Estimated by a model fitted to DFT

Compound  Theory  Remark  Interface separation energy [J/m2]
orthorhombic LaRh(010)/face-centered cubic Ni(111) stack  surrogate r²SCAN+rVV10  -  2.92
cubic HfW₂(100)/hexagonal LaCu₂(101̄1) stack  surrogate r²SCAN+rVV10  -  3.34
MoSi2-type TaNi₂(001)/orthorhombic SrSi₆N₈(100) stack  surrogate r²SCAN+rVV10  this method failed a lab check: work of separation  2.87
cubic MgAu(111)/orthorhombic La₂TiO₅(001) stack  surrogate r²SCAN+rVV10  this method failed a lab check: work of separation  1.59
tetragonal WSi₂(001)/tetragonal MoSi₂(101) stack  surrogate r²SCAN+rVV10  -  3.22
tetragonal TaMoN(001)/tetragonal Nb₅Se₄(110) stack  surrogate r²SCAN+rVV10  -  1.22
CsCl-type TlCl(110)/rhombohedral GeSb₂Te₄(0001) stack  surrogate r²SCAN+rVV10  -  0.31
monoclinic NdNbO₄(010)/cubic InP(110) stack  surrogate r²SCAN+rVV10  -  0.5
orthorhombic ZnSiN₂(100)/trigonal MgAl₂C₂(101̄1) stack  surrogate r²SCAN+rVV10  -  1.46
cubic SrMg(100)/cubic TmAu(110) stack  surrogate r²SCAN+rVV10  -  1.69
face-centered cubic Ni(100)/monoclinic InTaO₄(111̄) stack  surrogate r²SCAN+rVV10  this method failed a lab check: work of separation  1.73
tetragonal Zr₉S₂(101)/trigonal SiO₂(101̄0) stack  surrogate r²SCAN+rVV10  this method failed a lab check: work of separation  3.26